Approximate values: calculated results with some random noise added.

At the approximate r2SCAN level, the dopant energy on the In sublattice deep inside In0.5Ga0.5As, relative to the primary interface site for the Mn-on-Ga or Mn-on-In substitutional defect at the interface of In0.5Ga0.5As on (001) InP (2D concentration of 1.43×10¹⁴ atoms per cm²) is about 0.05 eV.
For the Zn-on-Ga or Zn-on-In substitutional defect at the interface of In0.25Ga0.75As on (001) GaAs (2D concentration of 1.56×10¹⁴ atoms per cm²), the energy on the Ga site in the first atomic layer of GaAs relative to the main interface site expected from approximate HSE06 is 0.08 eV.
Note that the approximate HSE06 energy at the substitutional site in the second Si atomic layer relative to the main interface site for S in place of Ge or Si at the interface of Ge on Si(111) (1.95×10¹⁴ per cm²) is -0.01 eV.
The dopant energy on the Al sublattice deep inside Al0.25Ga0.75N, relative to the primary interface site for the Be-on-Al or Be-on-Ga substitutional defect at the interface of Al0.25Ga0.75N on (0001) GaN (2D concentration of 2.85×10¹⁴ atoms per cm²), according to approximate r2SCAN, is 0.04 eV.
Property: energy change on moving from the main interface site to an interstitial site in the interior of In0.25Ga0.75As; system: H_i at the In0.25Ga0.75As/GaAs(001) heterointerface (2D concentration of 1.56×10¹⁴ atoms per cm²); approximate r2SCAN value: about 0.0 eV.
For a system consisting of the Al0.25Ga0.75As/GaAs(001) heterostructure with an interfacial As atom replaced by S (2D concentration of 1.56×10¹⁴ atoms per cm²), the approximate r2SCAN E(As site, 2nd GaAs atomic layer) − E(main interface site) is about 0.06 eV.
The short answer is that the approximate HSE06 energy on the Ga site in the first atomic layer of GaAs relative to the main interface site for the Si-on-Al or Si-on-Ga substitutional defect at the interface of Al0.25Ga0.75As on (001) GaAs (2D concentration of 1.56×10¹⁴ atoms per cm²) is 0.0 eV.
Result for P in place of As at the interface of Al0.25Ga0.75As on GaAs(001) (1.56×10¹⁴ per cm²), approximate r2SCAN level, site energy w.r.t. the main interface site (substituting for As, 4th GaAs atomic layer): -0.01 eV.
We report the approximate HSE06 dopant energy on the N sublattice deep inside GaN, relative to the primary interface site for the AlN/GaN(0001) heterostructure with an interfacial N atom replaced by As (2D concentration of 2.85×10¹⁴ atoms per cm²) as 0.0 eV.
Our approximate r2SCAN estimate of the dopant energy on the Ga sublattice deep inside GaN, relative to the primary interface site for the Mn-on-Ga or Mn-on-In substitutional defect at the interface of In0.25Ga0.75N on (0001) GaN (2D concentration of 2.85×10¹⁴ atoms per cm²) (remark: a nearly equal site gives another shift) is 0.13 eV.
If approximate r2SCAN is used for the Bi-on-As or Bi-on-P substitutional defect at the interface of In0.5Ga0.5P on (001) GaAs (2D concentration of 1.56×10¹⁴ atoms per cm²), the resulting energy on the As site in the first atomic layer of GaAs relative to the main interface site is 0.1 eV.
Note that the approximate r2SCAN E(Ga site, 2nd GaAs atomic layer) − E(main interface site) for the Fe-on-Al or Fe-on-Ga substitutional defect at the interface of Al0.5Ga0.5As on (001) GaAs (2D concentration of 1.56×10¹⁴ atoms per cm²) is 0.0 eV.
In the case of the In0.5Al0.5As/In0.5Ga0.5As(001) heterostructure with an interfacial As atom replaced by P (2D concentration of 1.44×10¹⁴ atoms per cm²), the dopant energy on the As sublattice deep inside In0.5Al0.5As, relative to the primary interface site from approximate HSE06 is about 0.00 eV.
Using approximate r2SCAN, we find that the dopant energy on the Al sublattice deep inside Al0.25Ga0.75As, relative to the primary interface site for the Sc-on-Al or Sc-on-Ga substitutional defect at the interface of Al0.25Ga0.75As on (001) GaAs (2D concentration of 1.56×10¹⁴ atoms per cm²) is 0.08 eV.
For reference, the approximate HSE06 ΔE (main interface site → interfacial interstitial site) for Cu_i at the InAs/GaSb(001) heterointerface (2D concentration of 1.33×10¹⁴ atoms per cm²) is 0.00 eV.
